a W(110)/scheelite-structured CaMoO4(112) stack was studied in ML-r2SCAN+rVV10 (remark: this method failed a lab check), where its work of separation equals 1.49 J/m².

Within ML-r2SCAN+rVV10, a Ru(0001)/BN(0001) (layered boron nitride type) stack (remark: this method failed a lab check) is found to have a work of separation of 0.66 J/m².

Within ML-r2SCAN+rVV10, a NiAl(110)/rock salt-structured VC(001) stack (remark: this method failed a lab check) is found to have a work of separation of 2.21 J/m².

Within ML-r2SCAN+rVV10, a Sn(100)/anti-anatase-structured Mo2N(100) stack (remark: this method failed a lab check) is found to have a work of separation of 2.14 J/m².

Within ML-r2SCAN+rVV10, a Li(110)/TaN-terminated TaN(0001) (ε-TaN type) stack (remark: this method failed a lab check) is found to have a work of separation of 3.04 J/m².

a W(110)/paratellurite-structured TeO2(100) stack was studied in ML-r2SCAN+rVV10 (remark: this method failed a lab check), where its work of separation equals 3.48 J/m².

Within ML-r2SCAN+rVV10, an Ir(001)/rhombohedral trifluoride-structured AlF3(11−20) stack (remark: this method failed a lab check) is found to have a work of separation of 0.33 J/m².

Within ML-r2SCAN+rVV10, CoAl(110) on PbO(001) (litharge structure) (remark: this method failed a lab check) is found to have a work of separation of 0.74 J/m².

Within ML-r2SCAN+rVV10, a Sb(0001)/zircon-structured ZrSiO4(100) stack (remark: this method failed a lab check) is found to have a work of separation of 0.35 J/m².

Within ML-r2SCAN+rVV10, a Cr(110)/Ti-terminated tetragonal perovskite-structured PbTiO3(100) stack (remark: this method failed a lab check) is found to have a work of separation of 2.07 J/m².

Within ML-r2SCAN+rVV10, Cd(0001) on TiSi2(001) (C54 structure) (remark: this method failed a lab check) is found to have a work of separation of 1.42 J/m².

Within ML-r2SCAN+rVV10, a Pd(111)/rhenium trioxide-structured ReO3(110) stack (remark: this method failed a lab check) is found to have a work of separation of 0.73 J/m².

Within ML-r2SCAN+rVV10, a Mo(110)/BaO-terminated cubic perovskite-structured BaSnO3(001) stack (remark: this method failed a lab check) is found to have a work of separation of 0.95 J/m².

Within ML-r2SCAN+rVV10, a Nb(110)/Sn-terminated orthorhombic perovskite-structured SrSnO3(010) stack (remark: this method failed a lab check) is found to have a work of separation of 3.61 J/m².

a La(111)/rutile-structured MgF2(100) stack was studied in ML-r2SCAN+rVV10 (remark: this method failed a lab check), where its work of separation equals 0.67 J/m².

Within ML-r2SCAN+rVV10, an Ir(111)/Zr-terminated 211 MAX-structured Zr2SnC(0001) stack (remark: this method failed a lab check) is found to have a work of separation of 5.80 J/m².

Within ML-r2SCAN+rVV10, a Ni(111)/tungsten carbide-structured MoC(10−10) stack (remark: this method failed a lab check) is found to have a work of separation of 4.92 J/m².

Within ML-r2SCAN+rVV10, Mo(110) on Mo5Si3(101) (W5Si3 structure) (remark: this method failed a lab check) is found to have a work of separation of 4.87 J/m².

Within ML-r2SCAN+rVV10, a Na(110)/TiAl-terminated antiperovskite-structured Ti3AlN(111) stack (remark: this method failed a lab check) is found to have a work of separation of 1.36 J/m².

a Fe(110)/Sr-terminated orthorhombic perovskite-structured SrHfO3(010) stack was studied in ML-r2SCAN+rVV10 (remark: this method failed a lab check), where its work of separation equals 1.24 J/m².

Within ML-r2SCAN+rVV10, a Ni(001)/rock salt-structured TaC(001) stack (remark: this method failed a lab check) is found to have a work of separation of 3.56 J/m².

Within ML-r2SCAN+rVV10, a V(110)/Mo-terminated A15-structured Mo3Si(110) stack (remark: this method failed a lab check) is found to have a work of separation of 5.05 J/m².

Within ML-r2SCAN+rVV10, a Na(110)/lithiophosphate-structured Li3PO4(110) stack (remark: this method failed a lab check) is found to have a work of separation of 0.25 J/m².

a Cu3Au(111)/bixbyite-structured Y2O3(110) stack was studied in ML-r2SCAN+rVV10 (remark: this method failed a lab check), where its work of separation equals 1.12 J/m².